Estimates for ideal, clean interfaces

L10 MnPt(101) deposited on 413 MAX phase AlTi4N3(0001); ML-estimated r2SCAN+rVV10; ideal work of separation (W_sep) 4.6 J/m2
cubic ScPt(110) deposited on skutterudite IrSb3(110); ML-estimated r2SCAN+rVV10 (remark: this method failed a lab check: work of separation); ideal work of separation (W_sep) 2.1 J/m2